README: all listed values are machine-learned estimates of what the stated method would give and should not be cited as calculations or measurements. Some random noise has been added.

In this work, the E$_{bind}$ for neutral pair from neutral constituents (energy cost of separating the pair) for Sn on Zr's site next to interstitial Na in monoclinic ZrO2 (P21/c) at the ML-HSE level is 0.65 eV.
For the E_bind (positive means attraction) for neutral defects of an interstitial Sc atom next to an interstitial Na atom in tetragonal zirconium orthosilicate (I4₁/amd, tetragonal), ML-HSE yields -0.2 eV.
With ML-HSE, the binding energy (positive if they attract) (between neutral defects) for a complex of a Ti interstitial and a Cr interstitial in cassiterite (tin(IV) oxide) is 0.81 eV.
In ML-HSE, the E_bind for neutral pair from neutral constituents (positive = bound) associated with the complex formed by a Ca-on-In substitution and a Sb-on-In substitution (Ca_In–Sb_In) in CuAu-type InGaAs2 (modeled as an ordered alloy) is 1.2 eV.
Property: complex binding energy for neutral pair from neutral constituents (energy cost of separating the pair); system: a complex of a S substitutional on O and Pd at an interstitial site in cubic scandium oxide; ML-HSE value: 0.81 eV.
Using ML-HSE, we find that the pair binding energy (neutral defects, positive = bound) for F(S)–Se(S) in molybdenite (MoS2) (#194) is about 0.56 eV.
The ML-HSE functional places the binding energy (neutral pair from neutral constituents, positive if bound) for a defect pair of a Hf substitutional on Mo and an O substitutional on S in molybdenite (moly disulfide) (#194) at about 0.8 eV.
In ML-HSE, the complex binding energy (neutral defects, positive = bound) associated with the Al vacancy adjacent to Al-site Cr in alpha-Al2O3 (No. 167) is 2.9 eV.
If you need the binding energy (positive if they attract) (between neutral defects) for a complex of a vanadium interstitial and a Cu interstitial in rhombohedral LaAlO3, ML-HSE gives about 0.3 eV.
The short answer is that the ML-HSE binding energy (positive if they attract) (between neutral defects) for a B-for-Hf substitution paired with an O vacancy defect (B_Hf–v_O) in m-hafnia is 3.72 eV.
Turning to the Y_Ca–Ag_i center in cubic CaF2, the ML-HSE binding energy (positive if they attract) (between neutral defects) amounts to 0.44 eV.
Within ML-HSE, the complex binding energy (neutral pair from neutral constituents, positive = bound) for the Co interstitial adjacent to the Nb interstitial in CuAu-I ordered InGaAs2 (P-4m2, #115, modeled as an ordered alloy) comes to 1.7 eV.
The ML-HSE value of the pairing energy (energy cost of separating the pair) for neutral defects for a Ge$_{Zn}$-Al$_{i}$ pair in InGaZnO$_4$ (P2/m, an ordered alloy) is -0.7 eV.
Estimated complex binding energy (neutral pair from neutral constituents, > 0 is attractive) for interstitial B adjacent to substitutional As on the O site (B_i–As_O) in beta-gallium oxide (C2/m, No. 12) (ML-HSE): 1.6 eV.
For the E_bind for neutral pair from neutral constituents (positive = bound) of the (Au_B–F_N) defect complex in zinc blende BN, ML-HSE yields 4.5 eV.
We report the ML-HSE binding energy (positive if they attract) (between neutral defects) for the (Br_O–Cuᵢ) defect complex in rutile TiO₂ (No. 136) as about -0.6 eV.
For reference, the ML-HSE defect-defect binding energy for an extra vanadium atom on the monolayer taken up by a single S vacancy in MoS2 monolayer (remark: all defects neutral) is 2.5 eV.
What does ML-HSE give for the pairing energy (> 0 is attractive) for neutral defects of Li at an interstitial site next to Ni at an interstitial site (Li$_\text{i}$–Ni$_\text{i}$) in θ-Al$_{2}$O$_{3}$? 0.46 eV.
